These calculated values have been blurred a little, so none is exact

| Compound | Space group | System | Method | Remark | Result |
|---|---|---|---|---|---|
| β-gallia | C2/m | Ga-site vacancy paired with Ga-site Ge (V(Ga)–Ge(Ga)) | approximate HSE06 hybrid DFT | v_Ga can rearrange into a lower defect | E_b (energy cost of separating the pair) for E_F at the CBM 1.81 eV |
| rhombohedral lithium metatantalate | - | interstitial S diffusion, charge state +2 | approximate HSE06 hybrid DFT | - | 3D migration barrier 0.99 eV |
| wurtzite aluminium nitride | - | Al-site Si paired with Al-site B (Si(Al)–B(Al)) | approximate HSE06 hybrid DFT | - | ε(0/+1) − E_v 4.3 eV |
| monoclinic HfO2 | P21/c | Sn on Hf's site next to interstitial H | approximate HSE06 hybrid DFT | - | ε(−1/+1) − E_v 4.17 eV |
| baddeleyite (zirconium oxide) | - | Zr-site Ge paired with Zr-site Al (Ge(Zr)–Al(Zr)) | approximate HSE06 hybrid DFT | - | E_b (energy cost of separating the pair) for (Al(Zr)-Ge(Zr)) (q = -3) from Al(Zr) (q = -1) + Ge(Zr) (q = -2) 0.38 eV |
| diamond cubic elemental silicon | - | H in an interstitial position paired with substitutional Ag (H(i)–Ag(Si)) | approximate HSE06 hybrid DFT | at or just beyond a band edge in HSE06 | ε(−2/−1) − E_v 1.07 eV |
| fluorite-type calcium difluoride | - | interstitial C diffusion, charge state -2, unpaired electrons: 2 | approximate HSE06 hybrid DFT | In r2SCAN a form with the displaced host atom further from the guest, or the host further rearranged, lies up to 0.3 eV below the lowest compact form | migration barrier within the (1 1 1) plane 0.45 eV |
| indium gallium zinc oxide (InGaZnO4) | P2/m | F in an interstitial position paired with Zn-site Mg (F(i)–Mg(Zn)), alloy in an ordered configuration | approximate HSE06 hybrid DFT | Mg_Zn–F_i can rearrange into a lower defect; F_i can rearrange into a lower defect | E_b (energy cost of separating the pair) for E_F at the VBM 0.25 eV |
| 3C-SiC | F-43m | B on C's site next to N on C's site | approximate HSE06 hybrid DFT | - | E_b (energy cost of separating the pair) for neutral defects 2.24 eV |
| rhombohedral perovskite lanthanum aluminum oxide | - | La-site Sr paired with Al-site Hf (Sr(La)–Hf(Al)) | approximate HSE06 hybrid DFT | - | E_b (energy cost of separating the pair) for neutral defects 5.16 eV |
| wurtzite zinc(II) oxide | P63mc | O-site N paired with Zn-site Mg (N(O)–Mg(Zn)) | approximate HSE06 hybrid DFT | - | E_b (energy cost of separating the pair) for (Mg(Zn)-N(O)) (q = -1) from Mg(Zn) (q = 0) + N(O) (q = -1) -0.27 eV |
| zinc-blende ZnSe | - | interstitial Br diffusion, charge state -1 | approximate r2SCAN meta-GGA | - | 3D migration barrier 0.41 eV |
| wurtzite GaN | P63mc | Li on Ga's site next to Si on Ga's site | approximate HSE06 hybrid DFT | - | ε(0/+1) − E_v 0.44 eV |
| 2H-molybdenum(IV) sulfide | P63/mmc | S-site F paired with S-site F (F(S)–F(S)) | approximate HSE06 hybrid DFT | - | E_b (energy cost of separating the pair) for neutral defects 0.08 eV |
| rhombohedral yttrium oxide fluoride | - | interstitial Ni diffusion, charge state 0 | approximate r2SCAN meta-GGA | - | migration barrier within the (0 0 1) plane 1.14 eV |
| zinc-blende boron monoarsenide | - | interstitial Ta diffusion, charge state 0, unpaired electrons: 1 | approximate r2SCAN meta-GGA | - | 3D migration barrier 3.04 eV |